Estimated by a model fitted to DFT

m-hafnium dioxide, pair made of interstitial Ni and Hf-site Ti (Niᵢ–Ti_Hf)
functional: estimated HSE06
E_bind for neutral pair from neutral constituents (> 0 is attractive): 0.58 eV

zinc-blende gallium monophosphide [F4̄3m], pair made of Ga-site Be and Ga-site Al (Be_Ga–Al_Ga)
functional: ML-predicted HSE06
E_bind for Al_Ga[0] + Be_Ga[-1] → (Al_Ga-Be_Ga)[-1] (> 0 is attractive): 0.01 eV

alpha-gallium mononitride, pair made of a N interstitial and Ga-site Cd (Nᵢ–Cd_Ga)
functional: surrogate HSE06
E_bind for Cd_Ga[-1] + Nᵢ[+1] → (Cd_Ga-Nᵢ)[0] (> 0 is attractive): 0.84 eV

4H-carborundum, pair made of a Si antisite on the C site and C-site Na (Si_C–Na_C)
functional: ML-predicted HSE06
E_bind for Fermi energy at mid-gap (> 0 is attractive): 0.89 eV

m-zirconium oxide, pair made of interstitial Cr and Zr-site W (Crᵢ–W_Zr)
functional: ML-estimated HSE06
E_bind for W_Zr[0] + Crᵢ[+1] → (W_Zr-Crᵢ)[+1] (> 0 is attractive): 0.59 eV

anatase TiO2 [I41/amd], Nb on Ti's site next to Zr on Ti's site
functional: estimated HSE06
E_bind for Fermi energy at mid-gap (> 0 is attractive): -0.04 eV

cubic boron monoarsenide, pair made of B-site Re and As-site I (Re_B–I_As)
functional: ML-predicted HSE06
E_bind for I_As[0] + Re_B[0] → (I_As-Re_B)[0] (> 0 is attractive): 0.89 eV

beta-Ga2O3 [C2/m], Fe on Ga's site next to P on Ga's site
functional: ML-estimated HSE06
E_bind for Fe_Ga[-1] + P_Ga[0] → (Fe_Ga-P_Ga)[-1] (> 0 is attractive): 0.2 eV

MgO [Fm-3m], Li on Mg's site next to interstitial Be
functional: estimated HSE06
E_bind for Li_Mg[-1] + Beᵢ[+2] → (Li_Mg-Beᵢ)[+1] (> 0 is attractive): 1.67 eV

tetragonal strontium titanium oxide, pair made of O-site Cl and Ti-site Ca (Cl_O–Ca_Ti)
functional: surrogate HSE06
E_bind for Ca_Ti[-2] + Cl_O[+1] → (Ca_Ti-Cl_O)[-1] (> 0 is attractive): 0.15 eV

2H-MoS2 [P63/mmc], As on Mo's site next to Ta on Mo's site
functional: ML-HSE06
E_bind for neutral pair from neutral constituents (> 0 is attractive): 0.43 eV

α-tin(II) oxide, pair made of Sn-site Y and Sn-site Nb (Y_Sn–Nb_Sn)
functional: ML-HSE06
E_bind for neutral pair from neutral constituents (> 0 is attractive): -0.16 eV

wurtzite aluminium nitride [P6₃mc], pair made of Al-site Y and Al-site Re (Y_Al–Re_Al)
functional: surrogate HSE06
E_bind for Re_Al[+2] + Y_Al[0] → (Re_Al-Y_Al)[+2] (> 0 is attractive): 0.15 eV

ordered Hf₀.₅Zr₀.₅O₂ [Pc], pair made of a Zr interstitial and Hf-site Zn (Zrᵢ–Zn_Hf), ordered arrangement of the alloy atoms
functional: estimated HSE06
E_bind for Zn_Hf[-1] + Zrᵢ[+4] → (Zn_Hf-Zrᵢ)[+3] (> 0 is attractive): 2 eV

CuAu-type In₀.₅Ga₀.₅As, pair made of a Br atom occupying an As lattice site and interstitial Cl, modeled as an ordered alloy
functional: ML-estimated HSE06
E_bind for Br_As[+2] + Clᵢ[-1] → (Br_As-Clᵢ)[+1] (> 0 is attractive): 0.94 eV

zinc-blende SiGe [F-43m], P on Si's site next to Re on Si's site, an ordered alloy
functional: surrogate HSE06
E_bind for neutral pair from neutral constituents (> 0 is attractive): 0.46 eV

tungstenite (tungsten(IV) sulfide) [P6₃/mmc], pair made of S-site Si and S-site Se (Si_S–Se_S)
functional: estimated HSE06
E_bind for neutral pair from neutral constituents (> 0 is attractive): 0.09 eV

hexagonal boron nitride, pair made of B-site Ge and B-site Al (Ge_B–Al_B)
functional: ML-estimated HSE06
E_bind for Fermi energy at the valence band edge (> 0 is attractive): 0.07 eV

sinoite (disilicon dinitride oxide), pair made of Si-site Ti and Si-site Al (Ti_Si–Al_Si)
functional: surrogate HSE06
E_bind for Al_Si[0] + Ti_Si[0] → (Al_Si-Ti_Si)[0] (> 0 is attractive): 0.22 eV

hexagonal La2O3 [P-3m1], Si on La's site next to W on La's site
functional: estimated HSE06
E_bind for Si_La[-1] + W_La[-1] → (Si_La-W_La)[-2] (> 0 is attractive): 0.96 eV

bixbyite scandium(III) oxide, pair made of interstitial N and O-site F (Nᵢ–F_O)
functional: estimated HSE06
E_bind for neutral pair from neutral constituents (> 0 is attractive): 3.29 eV

zinc-blende indium monophosphide, pair made of In-site Zr and In-site Mg (Zr_In–Mg_In)
functional: ML-HSE06
E_bind for Fermi energy at the valence band edge (> 0 is attractive): 0.28 eV

theta-Al2O3 [C2/m], Sr on Al's site next to W on Al's site
functional: ML-predicted HSE06
E_bind for Sr_Al[-1] + W_Al[+3] → (Sr_Al-W_Al)[+2] (> 0 is attractive): 1.62 eV

zinc-blende ZnSe [F4̄3m], pair made of interstitial Mn and interstitial C (Mnᵢ–Cᵢ)
functional: ML-estimated HSE06
E_bind for Cᵢ[-1] + Mnᵢ[+1] → (Cᵢ-Mnᵢ)[0] (> 0 is attractive): 1.52 eV